Estimates from a network trained on simulations (not first-principles results)

ML-r²SCAN+rVV10 with HSE06 band edges predicts that monolayer SnS on a NbN(100) electrode (remark: this method failed a lab check) has an electron barrier of 0.53 eV.

ML-r²SCAN with HSE06 band edges predicts that LaCu2 on c-BN(110) (remark: this method failed a lab check) has an electron barrier of 2.31 eV.

ML-HSE06 gives PtP₄ (P2₁/c) an estimated band gap of 0.00 eV.

ML-r²SCAN with HSE06's shift gives a-P₁₈S₁₃Sb₆₂Te₇ (remark: a learned potential made the glass; this method failed a lab check) an estimated Tauc gap of 0.27 eV.

ML-r²SCAN+rVV10 predicts that Fm-3m SrF2(111) on P-6m2 WC(10-10) (remark: this method failed a lab check) has a work of separation of 0.49 J/m².

ML-r²SCAN gives Co₄₇P₁₁Zr₄₂ amorphous alloy (remark: a learned potential made the glass) a formation energy of -0.34 eV/atom.

ML-HSE06 predicts that a-Ge₃₄Sb₂₂Se₄₄ (remark: a learned potential made the glass) has an estimated gap without tail states of 1.55 eV.

ML-r²SCAN gives LaPt₃Si₂ (I2₁2₁2₁) a formation energy of -1.08 eV/atom.

an ML model of the study of adsorption in HSE06+D4 (starting from r²SCAN+rVV10's structures) gives the (001) facet of Ag₂CdSnTe₄ (I-42m) an adsorption energy of S by HSE06+D4 of 0.93 eV.

ML-r²SCANh predicts that LiNO3 (R-3c) has a static dielectric constant of 6.7.

ML-r²SCAN with HSE06's shift predicts that a-Al₇As₂₅Sb₁₆Se₅₂ (remark: a learned potential made the glass; this method failed a lab check) has an estimated Tauc gap of 1.40 eV.

ML-r²SCAN gives the La–Os antisite pair in LaRuOs₃ (Pm-3n) (charge: 0) an energy to exchange two nearby atoms of 3.79 eV.

ML-r²SCAN+rVV10 gives Ra₄ZnCdP₄ (Ibam) an estimated band gap of 0.89 eV.

ML-HSE06 predicts that BaY4Hf6 (Cmcm) has an estimated band gap of 0.00 eV.

an ML model of the study of adsorption in HSE06+D4 (starting from r²SCAN+rVV10's structures) predicts that the (10-1) facet of CeAlCdTe₄ (P2₁/m) has an adsorption energy of O by HSE06+D4 of 0.03 eV.

ML-HSE06 gives LaGaO3 (P63cm) a static dielectric constant of 17.0.

ML-r²SCAN predicts that Ca and P on each other's sites in Li4CaP2 (R-3m) (charge: 0) has an energy to exchange two nearby atoms of 6.16 eV.

ML-r²SCAN+rVV10 with HSE06 band edges gives a film of GaP(110) (F-43m) on Bi₂Te₂Se(0001) (R-3m) a valence offset (film less substrate) of -0.11 eV.

ML-r²SCAN gives the (01-12) facet of La₆Sc₈Sn₈O₅ (P-3m1) a surface energy of 0.96 J/m2.

ML-r²SCAN predicts that CuFeGdSe₄ (P4₁22) has an estimated band gap of 0.00 eV.

ML-BEEF-vdW, on RPBE's structures predicts that the (130) facet of ScRhSn (Cmcm) has an adsorption energy of O by BEEF-vdW of -1.60 eV.

ML-r²SCAN predicts that La₄AlGaO₉ (Pmc2₁) (at T = 300 K) has an isotopically pure lattice thermal conductivity of 1.92 W/(m K).

ML-r²SCAN predicts that Cs₃Na₂Al₃TiF₁₈ (R3m) has an estimated band gap of 5.23 eV.

ML-r²SCAN+rVV10 predicts that the (010) facet of Cs₃RbPtTe (Pmn2₁) has a surface energy of 0.28 J/m2.

ML-r²SCAN+rVV10 with HSE06 band edges predicts that monolayer PdS₂ on a Cu(100) electrode (remark: this method failed a lab check) has an electron barrier of 0.58 eV.

ML-r²SCAN+rVV10 with HSE06 band edges predicts that a substitutional Co impurity at the Se site in Cu₂CdGeTe₂Se₂ (Fmm2) (remark: further charges may be stable) has a transition level above valence band (0/-1) of 0.38 eV.

ML-r²SCAN gives MgOsF6 (Fm-3m) an electron effective mass of 16.6 m_e.

ML-RPBE gives the (103) surface of Fe5Rh4Pt (P4/mmm) an adsorption energy of NH by RPBE of -0.09 eV.

ML-r²SCAN gives RbCuScF₆ (C2) (at T = 300 K) an isotopically pure lattice thermal conductivity of 1.10 W/(m K).

ML-r²SCAN predicts that NbNi₃ deposited on β-Ga₂O₃(100) has an interface energy of 0.97 J/m².

ML-r²SCAN+rVV10 with HSE06 band edges gives Pnma BaBr2(001) on P63/mmc WSe2(0001) a valence offset (film less substrate) of -1.27 eV.

ML-r²SCAN+rVV10 gives AgGa₃As₂Te₂ (C2) a shear modulus of 27.6 GPa.